# Neural-network predictions for possibly hypothetical materials (not simulated directly)

Task: estimate the ML-HSE06 + spin-orbit coupling result for a GaAs/AlAs0.4375Sb0.5625 heterostructure, (001) orientation, at the in-plane lattice constant of InP (remark: this method failed a lab check).
Answer: electron barrier from the first layer into the second 0.65 eV

Q: What does ML-r²SCAN give for magnesium cobalt hydride (Mg2CoH7) in Fm-3m?
A: The electronic permittivity is 4.44.

Task: estimate the ML-r2SCAN with HSE06 band edges result for a MgAg/GaN(000-1) Schottky junction (remark: this method failed a lab check).
Answer: electron barrier 0.83 eV

Task: estimate the ML-r2SCAN+rVV10 result for amorphous (ZnO)0.533(ZrO2)0.284(In2O3)0.101(Ga2O3)0.083 (remark: a learned potential made the glass).
Answer: density 5.72 g/cm³

Q: What does ML-r2SCAN+rVV10 give for Zn(0001) on a B-terminated MgB2(0001) (aluminium diboride structure) substrate (remark: this method failed a lab check)?
A: The work of separation is 2.26 J/m².

Task: estimate the ML-r²SCAN result for BaSr3Nb2Al2N8 in Pmn2_1 (300 K).
Answer: isotopically pure lattice thermal conductivity 2.33 W/(m K)

Task: estimate the ML-r2SCAN+rVV10 result for the Pb(111)/ML MoTe2 junction.
Answer: unrelaxed work of separation 0.43 J/m²

Task: estimate the ML-r2SCAN+rVV10 result for YSeBr in Pmmn.
Answer: bulk modulus 24.4 GPa

Task: estimate the ML model of a dielectric-dependent hybrid + spin-orbit coupling result for La0.5Y0.5Al0.5In0.5O3/AgNbO3 on KTa0.25Nb0.75O3(001) (remark: this method failed a lab check).
Answer: hole barrier from the first layer into the second -1.02 eV

Q: What does ML-HSE06, on the structure from r2SCAN give for Cu5AsWO9 in R-3m?
A: The electronic permittivity is 4.79.

Q: What does ML-r²SCAN give for cerium titanium oxide (Ce2TiO6) in P1?
A: The bulk modulus is 152 GPa.

Q: What does ML-r2SCAN+rVV10 give for the (21-30) surface of indium vanadium fluoride (InVF3) in P6_3cm?
A: The ionization energy is 3.71 eV.

Q: What does ML-r²SCAN give for amorphous Ni64Ti23Ta13 (at.%) (remark: a learned potential made the glass)?
A: The density is 9.38 g/cm³.

Q: What does ML-r2SCAN+rVV10 give for CuAu(101) on a LiNbO3(11−20) (lithium niobate structure) substrate (remark: this method failed a lab check)?
A: The work of separation is 0.78 J/m².

Task: estimate the ML-r2SCAN+rVV10 result for lead bismuth sulfide (Pb3Bi2S6) in R-3m (remark: without LO-TO splitting).
Answer: highest zone-center phonon frequency 257 cm-1

Q: What does ML-r²SCAN give for the (041) surface of U-Ru-Pb compound U2Ru5Pb in Pbam?
A: The work function is 3.89 eV.